Estimated by a model fitted to DFT

ML-estimated HSE gives interstitial In diffusion in bulk 2H-tungsten(IV) sulfide (3+ charge state) a migration barrier of 1.36 eV.